1. amorphous SiTaAlON (18 at.% Si, 13 at.% Ta, 4.2 at.% Al, 44.7 at.% O and 20.1 at.% N): ML-DFT (r2SCAN) (remark: a learned potential made the glass) predicted bandgap with tail states 2.54 eV
2. amorphous SiYTaON (17.3 at.% Si, 10.1 at.% Y, 8.6 at.% Ta, 49.3 at.% O and 14.7 at.% N): ML-hybrid DFT (HSE06) (remark: a learned potential made the glass) predicted bandgap with tail states 3.98 eV
3. amorphous Se73Ta22Ti5 oxide: ML-hybrid DFT (HSE06) (remark: a learned potential made the glass) predicted bandgap with tail states 4.13 eV
4. amorphous silicon aluminum yttrium oxide (Al/(Si+Al+Y) = 0.27, Y/(Si+Al+Y) = 0.13): ML-hybrid DFT (HSE06) (remark: a learned potential made the glass) predicted bandgap with tail states 5.82 eV
5. amorphous Ge21Si6Sb3S65Te5: ML-hybrid DFT (HSE06) (remark: a learned potential made the glass) predicted gap without tail states 2.85 eV
6. amorphous GeYON (19.4 at.% Ge, 17.9 at.% Y, 57.1 at.% O and 5.6 at.% N): ML-hybrid DFT (HSE06) (remark: a learned potential made the glass) predicted bandgap with tail states 4.32 eV
7. amorphous Ge–Si–Sb–Se (31 at.% Ge, 10 at.% Si, 22 at.% Sb and 37 at.% Se): ML-hybrid DFT (HSE06) (remark: a learned potential made the glass) predicted gap without tail states 1.56 eV
8. amorphous Si81Y12Sc7 oxynitride with 22% N: ML-hybrid DFT (HSE06) (remark: a learned potential made the glass) predicted bandgap with tail states 4.67 eV
9. amorphous Y43Se31Al26 oxide: ML-hybrid DFT (HSE06) (remark: a learned potential made the glass) predicted bandgap with tail states 4.79 eV
10. amorphous silicon lanthanum titanium oxide (La/(Si+La+Ti) = 0.4, Ti/(Si+La+Ti) = 0.11): ML-DFT (r2SCAN) (remark: a learned potential made the glass) predicted bandgap with tail states 3.63 eV
11. amorphous Se65Al35 oxide: ML-hybrid DFT (HSE06) (remark: a learned potential made the glass) predicted bandgap with tail states 4.59 eV
12. amorphous Sc48Ga38Ta14 oxynitride with 25% N: ML-DFT (r2SCAN) (remark: a learned potential made the glass) predicted bandgap with tail states 2.99 eV